Calculated results with some random noise added

Within approximate HSE06, Zn on Ga's site next to interstitial F in wurtzite GaN (P63mc) (remark: Zn_Ga–F_i can rearrange into a lower defect; F_i can rearrange into a lower defect) is found to have a complex binding energy for $\mathrm{Zn_{Ga}}^{-1}$ + $\mathrm{F_{i}}^{-1}$ → ($\mathrm{Zn_{Ga}}$–$\mathrm{F_{i}}$)$^{-2}$ (energy cost of separating the pair) of -1.14 eV.

Within approximate HSE06, $\mathrm{B_{C}}$–$\mathrm{Al_{Si}}$ in 4H-SiC is found to have a complex binding energy for $\mathrm{Al_{Si}}^{-1}$ + $\mathrm{B_{C}}^{-1}$ → ($\mathrm{Al_{Si}}$–$\mathrm{B_{C}}$)$^{-2}$ (energy cost of separating the pair) of -0.8 eV.

$\mathrm{Sc_{Zr}}$–$\mathrm{F_{O}}$ in monoclinic ZrO$_{2}$ was studied in approximate HSE06, where its complex binding energy for n-type limit, E$_{F}$ = E$_{c}$ (energy cost of separating the pair) equals 0.37 eV.

Within approximate HSE06, $\mathrm{Zr_{Si}}$–$\mathrm{B_{Si}}$ in low quartz (SiO$_{2}$) is found to have a complex binding energy for neutral pair from neutral constituents (energy cost of separating the pair) of 0.28 eV.

Within approximate HSE06, Sc on Hf's site next to Sc on Hf's site in HfO2 (Pca21) (remark: the host may rearrange around Sc_Hf–Sc_Hf(+1); the host may rearrange around Sc_Hf(+1)) is found to have a complex binding energy for $\mathrm{Sc_{Hf}}^{0}$ + $\mathrm{Sc_{Hf}}^{+1}$ → ($\mathrm{Sc_{Hf}}$–$\mathrm{Sc_{Hf}}$)$^{+1}$ (energy cost of separating the pair) of 1.09 eV.

Within approximate HSE06, a vacancy of B next to a vacancy of N in BN (F-43m) (remark: v_N can rearrange into a lower defect) is found to have a complex binding energy for neutral pair from neutral constituents (energy cost of separating the pair) of 5.55 eV.

$\mathrm{Cl_{Te}}$–$\mathrm{As_{Te}}$ in zinc-blende CdTe (#216) was studied in approximate HSE06, where its complex binding energy for $\mathrm{As_{Te}}^{-1}$ + $\mathrm{Cl_{Te}}^{+1}$ → ($\mathrm{As_{Te}}$–$\mathrm{Cl_{Te}}$)$^{0}$ (energy cost of separating the pair) equals 0.12 eV.

$\mathrm{Mg_{Zn}}$–$\mathrm{F_{O}}$ in wurtzite ZnO (#186) was studied in approximate HSE06, where its complex binding energy for $\mathrm{F_{O}}^{+1}$ + $\mathrm{Mg_{Zn}}^{0}$ → ($\mathrm{F_{O}}$–$\mathrm{Mg_{Zn}}$)$^{+1}$ (energy cost of separating the pair) equals 0.42 eV.

Within approximate HSE06, O on S's site next to a vacancy of S in 2H-MoS2 (P63/mmc) is found to have a complex binding energy for $\mathrm{O_{S}}^{0}$ + $\mathrm{V_{S}}^{0}$ → ($\mathrm{O_{S}}$–$\mathrm{V_{S}}$)$^{0}$ (energy cost of separating the pair) of 0.51 eV.

Al on La's site next to Al on La's site in hexagonal La2O3 (P-3m1) was studied in approximate HSE06, where its complex binding energy for $\mathrm{Al_{La}}^{0}$ + $\mathrm{Al_{La}}^{0}$ → ($\mathrm{Al_{La}}$–$\mathrm{Al_{La}}$)$^{0}$ (energy cost of separating the pair) equals 0.53 eV.

Li on Ga's site next to interstitial H in beta-Ga2O3 (C2/m) was studied in approximate HSE06 (remark: the host may rearrange around Li_Ga–H_i(+2)), where its complex binding energy for Fermi level at the host's own trapped hole's level (energy cost of separating the pair) equals 0.45 eV.

Within approximate HSE06, $\mathrm{N_{O}}$–$\mathrm{Al_{Ge}}$ in argutite (GeO$_{2}$) is found to have a complex binding energy for neutral pair from neutral constituents (energy cost of separating the pair) of 0.53 eV.

$\mathrm{H_{i}}$–$\mathrm{P_{Si}}$ in diamond cubic Si was studied in approximate HSE06, where its complex binding energy for n-type limit, E$_{F}$ = E$_{c}$ (energy cost of separating the pair) equals 1.04 eV.

$\mathrm{Zr_{Al}}$–$\mathrm{Zr_{Al}}$ in wurtzite AlN (#186) was studied in approximate HSE06, where its complex binding energy for $\mathrm{Zr_{Al}}^{+1}$ + $\mathrm{Zr_{Al}}^{+1}$ → ($\mathrm{Zr_{Al}}$–$\mathrm{Zr_{Al}}$)$^{+2}$ (energy cost of separating the pair) equals -0.14 eV.

$\mathrm{V_{O}}$–$\mathrm{Si_{Y}}$ in cubic Y$_{2}$O$_{3}$ (#206) was studied in approximate HSE06, where its complex binding energy for Fermi level at the host's own trapped hole's level (energy cost of separating the pair) equals 0.47 eV.

Within approximate HSE06, $\mathrm{V_{Si}}$–$\mathrm{V_{O}}$ in HfSiO$_{4}$ (#141) (remark: v_O–v_Si can rearrange into a lower defect; v_Si(-4) may not be converged; v_Si can rearrange into a lower defect) is found to have a complex binding energy for $\mathrm{V_{O}}^{+1}$ + $\mathrm{V_{Si}}^{-4}$ → ($\mathrm{V_{O}}$–$\mathrm{V_{Si}}$)$^{-3}$ (energy cost of separating the pair) of 3.22 eV.

$\mathrm{H_{i}}$–$\mathrm{H_{i}}$ in ordered Hf$_{0.5}$Zr$_{0.5}$O$_{2}$ (#7) (ordered alloy phase) was studied in approximate HSE06, where its complex binding energy for $\mathrm{H_{i}}^{-1}$ + $\mathrm{H_{i}}^{-1}$ → ($\mathrm{H_{i}}$–$\mathrm{H_{i}}$)$^{-2}$ (energy cost of separating the pair) equals 0.94 eV.

Within approximate HSE06, $\mathrm{V_{Zn}}$–$\mathrm{V_{Zn}}$ in InGaZnO$_{4}$ (#10) (ordered alloy phase) (remark: v_Zn–v_Zn(0) can rearrange into a lower defect; v_Zn–v_Zn can rearrange into a lower defect; the host may rearrange around v_Zn(0)) is found to have a complex binding energy for neutral pair from neutral constituents (energy cost of separating the pair) of 1.6 eV.

Within approximate HSE06, $\mathrm{Zr_{In}}$–$\mathrm{Mo_{In}}$ in bixbyite In$_{2}$O$_{3}$ (#206) is found to have a complex binding energy for n-type limit, E$_{F}$ = E$_{c}$ (energy cost of separating the pair) of -0.35 eV.

Within approximate HSE06, Cl on O's site next to Zn on Al's site in alpha-Al2O3 (R-3c) is found to have a complex binding energy for $\mathrm{Cl_{O}}^{+1}$ + $\mathrm{Zn_{Al}}^{0}$ → ($\mathrm{Cl_{O}}$–$\mathrm{Zn_{Al}}$)$^{+1}$ (energy cost of separating the pair) of 1.14 eV.

Within approximate HSE06, $\mathrm{Ta_{Sn}}$–$\mathrm{Al_{Sn}}$ in tetragonal rutile SnO$_{2}$ is found to have a complex binding energy for $\mathrm{Al_{Sn}}^{-1}$ + $\mathrm{Ta_{Sn}}^{+1}$ → ($\mathrm{Al_{Sn}}$–$\mathrm{Ta_{Sn}}$)$^{0}$ (energy cost of separating the pair) of 0.54 eV.

$\mathrm{S_{C}}$–$\mathrm{N_{C}}$ in diamond (C) was studied in approximate HSE06 (remark: N_C–S_C(-1) has rearranged away from the named sites), where its complex binding energy for $\mathrm{N_{C}}^{-1}$ + $\mathrm{S_{C}}^{0}$ → ($\mathrm{N_{C}}$–$\mathrm{S_{C}}$)$^{-1}$ (energy cost of separating the pair) equals 3 eV.

$\mathrm{V_{Ge}}$–$\mathrm{As_{Si}}$ in zinc-blende Si$_{0.5}$Ge$_{0.5}$ (ordered alloy phase) was studied in approximate HSE06 (remark: As_Si–v_Ge(-2) can rearrange into a lower defect; v_Ge(-3) can rearrange into a lower defect), where its complex binding energy for $\mathrm{As_{Si}}^{+1}$ + $\mathrm{V_{Ge}}^{-3}$ → ($\mathrm{As_{Si}}$–$\mathrm{V_{Ge}}$)$^{-2}$ (energy cost of separating the pair) equals 1.79 eV.

Within approximate HSE06, $\mathrm{V_{S}}$–$\mathrm{C_{S}}$ in 2H-WS$_{2}$ is found to have a complex binding energy for neutral pair from neutral constituents (energy cost of separating the pair) of 1.16 eV.

$\mathrm{P_{Se}}$–$\mathrm{Cl_{Se}}$ in 2H-WSe$_{2}$ was studied in approximate HSE06, where its complex binding energy for n-type limit, E$_{F}$ = E$_{c}$ (energy cost of separating the pair) equals 0.11 eV.